Formula, Symmetry, Theory, C11 [GPa]
Sc3AuSn3, "C2/m, No. 12", ML-r2SCAN, 126
SnBaF4, "I4/mcm, No. 140", ML-r2SCAN, 75
Ba8Pt3Au, R-3m, ML-r²SCAN+rVV10, 31
C5H18B9N, "P-1, No. 2", ML-r²SCAN+rVV10, 23
YSb2P4, "C2/m, No. 12", ML-r²SCAN+rVV10, 82
Sc2C3, "I-43d, No. 220", ML-r2SCAN, 284
LaInAl, "Imma, No. 74", ML-r2SCAN, 126
C17H16N2O3, "P-1, No. 2", ML-r2SCAN, 20
Y3RuAl3S2, P-62m, ML-r2SCAN, 148
Ca3Ge2Si4, "C2/m, No. 12", ML-r2SCAN, 108
Y27Ga4Fe2Mo3, "Imm2, No. 44", ML-r2SCAN, 92
Y2MoPd9, "P4/mmm, No. 123", ML-r2SCAN, 235
La(NO3)3, "P63/m, No. 176", ML-r²SCAN+rVV10, 40
Nd2VP3, "C2/m, No. 12", ML-r2SCAN, 155
Ba2AgO5, "P4/mmm, No. 123", ML-r2SCAN, 124
Y5Ru4O16, "P1, No. 1", ML-r²SCAN+U, 288